Calculated results with some random noise added

HfO2 [Pca21], Ti migration by the interstitial mechanism, polar orthorhombic, charge +4
functional: approximate HSE06 hybrid DFT
migration barrier (along [0 0 1]): 2.76 eV

hexagonal gallium nitride, substitutional Ge impurity at the Ga site adjacent to a native N interstitial (Ge$_\text{Ga}$–N$_\text{i}$)
functional: approximate HSE06 hybrid DFT
binding energy (positive if they attract) (Ge_Ga(+1) + N_i(0) → Ge_Ga–N_i(+1)): -0.05 eV

zinc-blende ZnTe, interstitial Hf (Hf$_\text{i}$) diffusion, charge state +1, unpaired electrons: 3
functional: approximate HSE06 hybrid DFT
remark: The search reached its limit of time before it had tried every likely hop, so a lower path is likelier than usual; If the spin changes on the way, to 1 unpaired electrons, the barrier in r2SCAN could be as low as 0.99 eV
migration barrier (in all three dimensions): 1.84 eV

cassiterite (tin dioxide), substitutional Nb impurity at the Sn site adjacent to a Sn vacancy defect (Nb$_\text{Sn}$–Vac$_\text{Sn}$)
functional: approximate HSE06 hybrid DFT
remark: Nb_Sn–v_Sn can rearrange into a lower defect; v_Sn can rearrange into a lower defect
binding energy (positive if they attract) (Nb_Sn(+1) + v_Sn(-3) → Nb_Sn–v_Sn(-2)): 2.73 eV

orthorhombic nickel monosilicide, interstitial B (B$_\text{i}$) diffusion
functional: approximate r2SCAN meta-GGA
migration barrier (along [1 0 0]): 0.51 eV

tungstenite (tungsten disulfide) [P6$_{3}$/mmc, No. 194], sulfur–tungsten divacancy (Vac$_\text{S}$–Vac$_\text{W}$)
functional: approximate HSE06 hybrid DFT
remark: a lower state of v_S–v_W(-1) may be missing
transition level below conduction band (-1/-2): 0.53 eV

InGaZnO$_{4}$ (IGZO) [P2/m, No. 10], substitutional Hf impurity at the In site adjacent to a substitutional W impurity at the In site (Hf$_\text{In}$–W$_\text{In}$), ordered alloy
functional: approximate HSE06 hybrid DFT
remark: Hf_In–W_In(+4) may not be converged; W_In(+3) may not be converged
binding energy (positive if they attract) (Hf_In(+1) + W_In(+3) → Hf_In–W_In(+4)): -1.04 eV

β-Ga2O3 [C2/m], N on O's site next to interstitial H
functional: approximate HSE06 hybrid DFT
binding energy (positive if they attract) (between neutral defects): 3.41 eV

alpha-quartz silica, substitutional Sn impurity at the Si site adjacent to a substitutional Zr impurity at the Si site (Sn$_\text{Si}$–Zr$_\text{Si}$)
functional: approximate HSE06 hybrid DFT
binding energy (positive if they attract) (Sn_Si(0) + Zr_Si(0) + h⁺ → Sn_Si–Zr_Si(+1)): 0.34 eV

A-type lanthanum oxide, substitutional N impurity at the O site adjacent to a substitutional Zr impurity at the La site (N$_\text{O}$–Zr$_\text{La}$)
functional: approximate HSE06 hybrid DFT
remark: the host may rearrange around N_O–Zr_La(+6); N_O–Zr_La(+6) may not be converged; the host may rearrange around N_O(+5); N_O(+5) may not be converged
binding energy (positive if they attract) (N_O(+5) + Zr_La(+1) → N_O–Zr_La(+6)): -0.1 eV

cubic yttrium oxide [Ia$\bar{3}$, No. 206], substitutional Si impurity at the Y site adjacent to an O vacancy defect (Si$_\text{Y}$–Vac$_\text{O}$)
functional: approximate HSE06 hybrid DFT
remark: some electrons of Si_Y(-2) may be the host's own
binding energy (positive if they attract) (Fermi level at the conduction band's bottom): 1.44 eV

beta-silicon nitride, substitutional Al impurity at the Si site adjacent to a substitutional Ge impurity at the Si site (Al$_\text{Si}$–Ge$_\text{Si}$)
functional: approximate HSE06 hybrid DFT
binding energy (positive if they attract) (between neutral defects): -0.34 eV

monoclinic zirconia [P2$_{1}$/c, No. 14], substitutional Al impurity at the Zr site adjacent to a substitutional Al impurity at the Zr site (Al$_\text{Zr}$–Al$_\text{Zr}$)
functional: approximate HSE06 hybrid DFT
remark: the host may rearrange around Al_Zr–Al_Zr(+1); a lower state of Al_Zr–Al_Zr(+1) may be missing
transition level above valence band (+1/0): 0.91 eV

h-boron nitride, substitutional Be impurity at the B site adjacent to a substitutional C impurity at the N site (Be$_\text{B}$–C$_\text{N}$)
functional: approximate HSE06 hybrid DFT
transition level above valence band (-1/-2): 3.68 eV

bixbyite In2O3 [Ia-3], Ga on In's site next to Hf on In's site
functional: approximate HSE06 hybrid DFT
binding energy (positive if they attract) (Ga_In(0) + Hf_In(+1) → Ga_In–Hf_In(+1)): 0.11 eV

rutile titanium dioxide, substitutional Ga impurity at the Ti site adjacent to an O vacancy defect (Ga$_\text{Ti}$–Vac$_\text{O}$)
functional: approximate HSE06 hybrid DFT
remark: sensitive to the host's soft mode
transition level above valence band (+1/0): 2.98 eV

θ-Al2O3 [C2/m], N on O's site
functional: approximate HSE06 hybrid DFT
transition level above valence band (+3/+2): 0.57 eV

2H-MoS2 [P63/mmc], Cl on S's site next to a vacancy of S
functional: approximate HSE06 hybrid DFT
remark: Cl_S–v_S(+1) has its parts in two layers
binding energy (positive if they attract) (Cl_S(+1) + v_S(0) → Cl_S–v_S(+1)): -0.16 eV

wurtzite zinc oxide, substitutional In impurity at the Zn site adjacent to a substitutional Si impurity at the Zn site (In$_\text{Zn}$–Si$_\text{Zn}$)
functional: approximate HSE06 hybrid DFT
binding energy (positive if they attract) (between neutral defects): -1.08 eV

zinc-blende gallium antimonide [F$\bar{4}$3m, No. 216], substitutional Be impurity at the Ga site adjacent to a substitutional Be impurity at the Ga site (Be$_\text{Ga}$–Be$_\text{Ga}$)
functional: approximate HSE06 hybrid DFT
binding energy (positive if they attract) (Fermi level at the conduction band's bottom): -0.28 eV

bixbyite scandium oxide, Sc-vacancy-assisted migration of Sc-site Al, charge state -3
functional: approximate r2SCAN meta-GGA
migration barrier (in all three dimensions): 2 eV

diamond-cubic germanium, interstitial O (O$_\text{i}$) diffusion, charge state 0
functional: approximate r2SCAN meta-GGA
remark: At the highest saddle the closed shell isn't the lowest electronic state
migration barrier (in all three dimensions): 2.15 eV

B1 magnesium oxide, substitutional Ga impurity at the Mg site adjacent to a Mg vacancy defect (Ga$_\text{Mg}$–Vac$_\text{Mg}$)
functional: approximate HSE06 hybrid DFT
transition level above valence band (+1/0): 0.55 eV

zinc-blende GaAs [F-43m], Ga on As's site next to Ga on As's site
functional: approximate HSE06 hybrid DFT
binding energy (positive if they attract) (Ga_As(0) + Ga_As(+1) → Ga_As–Ga_As(+1)): 0.61 eV